Learned estimates of DFT results for possibly hypothetical materials (not simulated directly)

We ran ML-r2SCAN+rVV10 on ThBaP2O8 (space group P4_2/mbc) (at 300 K) and found that its lattice component of thermal diffusivity is 1.32 mm²/s.

When C on Ca's site in Ca2MgAs2 (space group Cmc21) (in the growth that favours it most) is calculated with ML-r2SCAN+rVV10 with HSE06 band edges (remark: further charges may be stable), the defect formation energy at the valence band maximum (q = +1) is 2.73 eV.

We ran ML-DFT-r2SCAN on CoZnCa2N2 (space group Pmmm) and found that its cohesive energy Ec including the spin-orbit interaction is 4.06 eV atom⁻¹.

We ran ML-DFT-r2SCAN on cesium monouranate (space group Pnma) and found that its stiffness coefficient c11 is 67 GPa.

We ran ML-DFT-r2SCAN on Cu3YO3 (space group Pnna) and found that its conduction-band polaron binding energy is 66 meV.

We ran ML-DFT-r2SCAN on Hf15WC16 (space group Im-3m) and found that its daylight transmittance of a 10 nm film is 35.3 %.

When GaBiAg2S4 (space group I-4) is calculated with ML-r2SCAN+rVV10 and r2SCAN, the maximum longitudinal piezoelectric strain constant is 18.7 pC/N.

When ZrNi2CuN (space group P4/mmm) is calculated with ML-DFT-r2SCAN, the spin polarization at the Fermi level is -9 %.

We ran ML-r2SCAN+rVV10 with HSE06 band edges on the cubic NbN(100)/trigonal Pr2O2Se(0001) interface (remark: this method failed a lab check; 4f levels left out) and found that its Schottky barrier Φp is 2.28 eV.

When Ir3S2F6 (space group P-1) is calculated with ML-r2SCAN+U shifted to the HSE06 gap, the absorption threshold for vertical transitions at α = 1 μm⁻¹ is 1.34 eV.

We ran ML-DFT-r2SCAN on Ni2Sr2P (space group C2/c) and found that its interband contribution to ε2 at 1.5 eV is 16.2.

We ran ML-r2SCAN+rVV10 on PaNa2I2Cl4 (space group C2/m) and found that its net spin moment is 0.100 μ_B/atom.

We ran ML-r2SCAN with HSE06 band edges on Hf on O-terminated diamond(001) (remark: this method failed a lab check) and found that its Schottky barrier Φp is 2.06 eV.

We ran ML-DFT-r2SCAN on PtSi3P2 (space group P1) and found that its bulk/shear modulus ratio is 1.45.

We ran ML-DFT-r2SCAN on AlLuSi (space group Cmcm) and found that its interband contribution to ε2 at 1 eV is 23.8.

When Zr3Se2S2 (space group C2/m) is calculated with ML-DFT-PBEsol, the density of states at the Fermi energy is 0.485 per eV per atom.